Estimates, from a fitted model

# ML-estimated volume per atom [Å³]; ML-estimated formation enthalpy [eV/atom]
GaTbO3, 11.34, -3.1
TmSc, 27.3, -0.11
Tl6Ge2Se7, 28.9, -0.39
GaAs2Pd, 19.37, -0.38
MgGe2H30S2O18, 9.20, -1.2
AlBr2, 32.7, -1.2
Tl2CsVF6, 18.92, -2.7
La4Te2SeO4, 22.4, -3.0